# Estimates from a network trained on simulations for materials that may not exist (not simulated directly)

formula & symmetry & system & theory & work function [eV] \\
\hline
Ga$_{2}$Ni$_{3}$Sn$_{5}$ & C2/m & (001) facet & ML-r2SCAN+rVV10 & 4.42 \\